Estimates, from a fitted model

# ML-estimated room-temperature thermal conductivity [W m⁻¹ K⁻¹]; ML-estimated bulk modulus B [GPa]; ML-estimated atomic volume Ω [Å³]; ML-estimated formation enthalpy [eV/at.]
Ti₁₇Ge₃₁: 35.1 125 15.90 -0.50
YBiRh: 7.5 103 22.0 -0.82
HNO2: 2.24 12.4 11.14 -0.35
SrH₄SeO₆: 1.07 36.3 11.52 -1.47
Eu₂Cu₆As₅: 11.3 68 17.48 -0.51
KSmGaAg₅S₆: 0.373 52 21.9 -0.82
Sr₂Bi₂Te₃S₂: 0.70 37.8 31.5 -1.05
ZrFe₅P₃: 4.18 187 12.09 -0.72
ScNiAs [F-43m]: 7.0 124 15.94 -1.08
K₃S₁₄Sb₅ [Pbam]: 1.14 19.5 26.4 -0.52
CeOSbTe₂: 0.73 49.4 26.3 -1.55
VAg₃Se₄: 0.75 23.9 26.4 -0.34
Na₂ZrSO₆: 2.41 79 12.60 -2.49
half-Heusler TmSbPt: 2.98 128 22.7 -1.28
GaCoTe₂: 4.19 42.4 24.0 -0.34
K₀.₉Rb₀.₁F: 3.10 31.2 19.68 -2.94
In3As2 [P-3m1]: 6.4 53 25.5 -0.18
Ti₂.₈₆Li₂.₈₄O₁.₁₆: 10.0 84 13.15 -1.11
Ag₃NaSe₂: 0.356 43.2 21.9 -0.42
Sm₂OsO₅: 3.12 160 13.42 -2.85
LaBi2Se2Br5: 0.441 25.1 31.4 -1.16
La₆MgSn₂Se₁₄: 0.67 50 26.9 -1.74
Li2Cd3P4O14: 2.26 76 11.86 -2.33
Ca₃Be₂O₅: 6.4 114 11.74 -3.22
Sn₃Rh: 11.0 102 21.5 -0.36
Hf₂Fe₂O₇: 5.3 193 11.11 -2.85
Y3Te4: 2.26 49.3 31.0 -1.61
Dy₂Ge₂S₂O₁₃: 4.10 124 11.89 -2.39
LiY₀.₂₈Lu₀.₇₂F₄: 3.85 85 11.69 -4.03
CsTaBO₃: 3.06 75 16.03 -2.50
Au₄O₁₉SiSr₁₁: 1.65 104 14.93 -2.42
Ba3TlRhO6: 1.09 102 16.29 -2.11